Estimates for ideal, clean interfaces

| formula | functional | W_sep [J/m^2] |
|---|---|---|
| cubic VN(100)/cubic RhSi(100) interface | estimated r2SCAN+rVV10 | 1.75 |
| orthorhombic AuSn4(001)/orthorhombic ZrPtGe(001) interface | estimated r2SCAN+rVV10 | 2.12 |